All results below come from a machine-learned surrogate that estimates what the named method would give; none is a calculation or measurement. Some random noise has been added.

For the first-neighbour pair formed by Au on the Ge sublattice and the Pt interstitial in SiGe, ordered as zinc blende (the real alloy is random), the ML-estimated HSE06 defect binding energy (pair and separate parts all uncharged, positive means bound) is 1.5 eV.
Modelling As at a site normally held by Si paired with an interstitial O atom at nearest-neighbour distance in SiGe, ordered as zinc blende (the real alloy is random) (remark: all defects neutral) with ML-estimated HSE06, one finds that the pair binding energy is about 0.37 eV.
For an interstitial Ag atom placed at the AuGa-on-SiGe(110) interface (remark: an idealized interface), we find the ML-estimated r2SCAN segregation energy (final minus initial energy as the dopant leaves the semiconductor interior for the best interface site) to be -2.87 eV.
When a single Cl interstitial added to a vacancy whose nearest neighbours include four P in Ge (Fd-3m) is treated with ML-estimated HSE06, the attachment energy (one extra neutral interstitial joining a neutral cluster, positive if bound) is 1.9 eV.
The work of separation (relaxed separated slabs minus the joined interface, per unit area, with the impurity on its preferred side) that ML-estimated r2SCAN assigns to an interface holding C at a dose of 5.2e14 cm^-2 between Al(111) and TaSi2(11-21) (C40 structure) (remark: not checked against measurements) is about 1.9 J/m².
Based on ML-estimated r2SCAN+rVV10, the relaxed work of separation for Cr(110) in contact with VC(001) (rock salt structure) across an interface containing an amount of N equivalent to 0.83 ML (remark: this method has passed no lab check, and failed one on pairs that react) is estimated at 0.7 J/m2.
ML-estimated r2SCAN | the Zn-on-Si substitution sitting between the Os film and the Si(111) surface (remark: an idealized interface) | interface segregation energy | about -1.9 eV
Based on ML-estimated r2SCAN, the relaxed interfacial work of separation for W(110) bonded to CaO(110) (rock salt structure) with 12.4 atoms of H per square nanometre in between (remark: not checked against measurements) is estimated at 0.92 J/m2.
If you need the pair binding strength (energy by which the neutral pair lies below its separate neutral constituents) for Ge with a single Cl atom replacing Ge sitting right next to a single Si atom replacing Ge, ML-estimated HSE06 gives 0.22 eV.
The entry for the Li interstitial adjacent to one Co atom in an interstitial position in zinc-blende InP records the ML-estimated HSE06 neutral-pair binding energy (positive when the pair is more stable than its separate neutral parts) as about 1.25 eV.
Property: relaxed work of adhesion; system: RhSi(001) (FeSi structure) covered first with 11.0 O atoms per square nanometre and then with Cd(0001) (remark: not checked against measurements); ML-estimated r2SCAN value: 0.6 J/m2.
For the complex binding energy (sum of the two neutral formation energies minus that of the neutral pair) for monolayer MoS2 with an adsorbed Na atom sitting right next to the Br-on-S substitution, the ML-estimated HSE06 value is 0.8 eV.
System: a single N interstitial bound to the dopant-decorated vacancy N2V in silicon; functional: ML-estimated HSE06; trap binding energy (last interstitial only, all species neutral, positive if trapped): 2.9 eV.
The ML-estimated HSE06 functional places the interstitial detachment energy (cost of moving the added interstitial far from the cluster, all species neutral) for the defect in Ge made by adding one Fe atom in an interstitial position to a vacancy whose nearest neighbours include three N at 1.9 eV.
In this work, the segregation energy (negative when the best interface site is more stable than a site inside the semiconductor) for the Sc/Ge(110) interface with an interstitial Na atom (remark: an idealized interface) at the ML-estimated r2SCAN level is -1.08 eV.
Result for the Cu(111)/anti-rutile-type Ti2N(111) boundary decorated with F impurities at 6.2e14 cm⁻² (remark: not checked against measurements), ML-estimated r2SCAN level, relaxed interfacial work of separation: 0.1 J/m2.
Entry for the Hf vacancy as a nearest neighbour of the Mo_Hf substitutional defect in HfO2 (Pca21): ML-estimated HSE06 binding energy (energy released when two neutral defects form a neutral pair) = 2.9 eV.
Our ML-estimated r2SCAN estimate of the segregation energy (negative when the best interface site is more stable than a site inside the semiconductor) for an interface between YAu and Si(110) containing a substitutional Be atom (remark: an idealized interface) is about -2.1 eV.
